Machine-learning estimates, not calculations

Crystal	Space group	Case	Theory	Binding energy (positive if they attract) (Zr_Hf(0) + Mn_i(+4) → Zr_Hf–Mn_i(+4)) [eV]
monoclinic HfO2	P21/c	Mn interstitial immediately neighbouring substitutional Zr on the Hf site	ML-predicted HSE06	0.06